Neural-network predictions for known or invented materials (not first-principles results).

Formula	Space group	Case	Functional	Remark	Result
Ba2CaSb2	P-3m1	-	ML-r²SCAN+rVV10	without LO-TO splitting	maximum zone-center phonon frequency (no LO-TO splitting) 152 cm^-1
Ir1 Rh1	Pnma, no. 62	(100) facet	ML-DFT (r2SCAN)	-	adsorption energy E_ads of H at the r2SCAN level -0.70 eV
CrB2 on Si(111)	-	-	ML-DFT (r2SCAN)	-	interface energy 1.33 J m⁻²
Ba1 La1 P7 Pd12	P-6, no. 174	-	ML-DFT (r2SCAN)	-	estimated bandgap energy 0.00 eV
Sr3Pt2O9	R-3c	-	ML-DFT (r2SCAN)	without LO-TO splitting	maximum zone-center phonon frequency (no LO-TO splitting) 690 cm^-1
H1 Ru1 Ti2	I-4m2, no. 119	(103) facet	ML-DFT (r2SCAN)	-	surface energy σ 2.14 J m⁻²
O10 Si4 Th1	P2_1, no. 4	-	ML-DFT (r2SCAN)	-	ε_s 6.13
β-AlIn0.5Ga0.5O3/β-Al1.25In0.25Ga0.5O3 on β-Al0.25In0.25Ga1.5O3(010)	-	-	an ML model of a dielectric-dependent hybrid+SOC	this method failed a lab check	conduction band offset of β-Al1.25In0.25Ga0.5O3 with respect to β-AlIn0.5Ga0.5O3 0.67 eV
Ba2 O22 Ti13	P3m1, no. 156	-	ML-r²SCAN+U	-	CBM effective mass 7.4 mₑ
Ca2 N2 Si1	Cmce, no. 64	-	ML-DFT (r2SCAN)	without LO-TO splitting	maximum zone-center phonon frequency (no LO-TO splitting) 850 cm^-1
SrMgP3O2N5	P21/c	(001) surface, from the bulk band edges	ML-hybrid DFT (HSE06)	-	ionization potential (IP) 6.21 eV
Rb9Na9AlBi6Sb	P212121	-	ML-r²SCAN+rVV10, quasi-harmonic to first order	-	direction-averaged linear expansion coefficient α_L(300 K) computed with the r2SCAN functional 32.7 ×10⁻⁶ K⁻¹
Ba1 La18 P6 Se12 Sn3	C2/m, no. 12	-	ML-r²SCAN+rVV10	-	estimated bandgap energy 0.00 eV
Cl10 Mo6 O15 V4	I4/mcm, no. 140	-	ML-DFT (r2SCAN)	-	shear modulus μ 29.0 GPa
P4 Si3	P-43m, no. 215	N replacing P (NP)	ML-r²SCAN with HSE06 band edges	further charges may be stable	charge-state transition level (+/0) referenced to the VBM 0.10 eV
Ag2 Ru1 Zn2	I4/mmm, no. 139	(001) facet	ML-DFT (r2SCAN)	-	electron work function 4.00 eV
Si0.8125Ge0.1875/Si0.75Ge0.25 on Si0.5Ge0.5(001)	-	-	ML-HSE06+SOC	this method failed a lab check	conduction band offset of Si0.75Ge0.25 with respect to Si0.8125Ge0.1875 0.06 eV
amorphous aluminum boron sodium yttrium oxynitride (Al0.41B0.24Na0.18Y0.17O1.168N0.102)	-	-	ML-r²SCAN+rVV10	a learned potential made the glass	Young's modulus 85 GPa
single-layer GaS supported on TaSe2	-	-	ML-r²SCAN+rVV10	-	ideal work of separation (unrelaxed) 0.25 J m⁻²
Pnnm InS(010) deposited on Pnma Ca2Si(100)	-	-	ML-r²SCAN+rVV10 with HSE06 band edges	-	valence band offset of InS with respect to Ca2Si -1.16 eV
LaCuTe2	P3m1	Te vacancy, in the growth that favours it most	ML-r²SCAN with HSE06 band edges	further charges may be stable	energy of defect formation with the Fermi level at the gap centre 3.01 eV
Cmcm ZrSi2(021) on Fm-3m NiSi2(110)	-	-	ML-r²SCAN+rVV10	this method failed a lab check	work of separation (WoS) 2.27 J m⁻²
Al5 Bi3 O12	Ia-3d, no. 230	-	ML-DFT (r2SCAN)	-	formation energy per atom -2.52 eV/atom
Na in Al at 900 K	-	-	ML-DFT (r2SCAN)	-	free energy of solute segregation to grain boundaries -0.76 eV